All values below are estimates from a machine-learned model of what the named method would give, not calculations or measurements. Some random noise has been added.

Within the ML-estimated r²SCAN approximation, the segregation energy per dopant atom for interstitial Ta placed at the VCoSi-on-Si(111) interface (remark: an idealized interface) takes the value -2.6 eV.
When Pd at an interstitial site at the buried interface of V3Ge-covered Si(110) (remark: an idealized interface) is treated with ML-estimated r²SCAN, the interface segregation energy (referenced to the dopant inside the semiconductor, negative if the best interface site attracts it) is -2.2 eV.
The ML-estimated r²SCAN value of the solute segregation energy (energy with the dopant at its preferred interface site less that with it in the semiconductor) for the NbIr (relaxed from COD 2310164)/SiGe(001) heterointerface hosting In substituting for Si (remark: an idealized interface) is -0.9 eV.
Q: What is the ML-estimated r²SCAN solute segregation energy (energy with the dopant at its preferred interface site less that with it in the semiconductor) for Cr at an interstitial site at the buried interface of La5Si3-covered Si(001) (remark: an idealized interface)? A: about -1.73 eV.
If ML-estimated r²SCAN is used for substitutional Mg on the Si site at the interface that Si(001) forms with a-SnO2 (remark: an idealized interface; a learned potential made the glass), the resulting interfacial dopant segregation energy is about -4.1 eV.
The entry for substitutional In on the Si site where ScCu meets Si(001) (remark: an idealized interface) records the ML-estimated r²SCAN dopant segregation energy (positive if the dopant prefers the semiconductor interior to every interface site) as -1.7 eV.
Property: minimum segregation energy (interface minus semiconductor interior, at the most favourable site); system: Be on the Ge sublattice where Y5Si3 meets Ge(001) (remark: an idealized interface); ML-estimated r²SCAN value: about -1.0 eV.
